ML estimates for known or invented materials (not first-principles results)

Task: estimate the ML-r²SCAN+rVV10 result for a-Al<sub>0.61</sub>Ta<sub>0.39</sub>O<sub>1.89</sub> (remark: a learned potential made the glass).
Answer: density ρ 5.55 g/cm³

Q: What does ML-r2SCAN give for amorphous Ca50Si41Y9 oxynitride with 46% N (remark: a learned potential made the glass)?
A: The static dielectric constant is 12.9.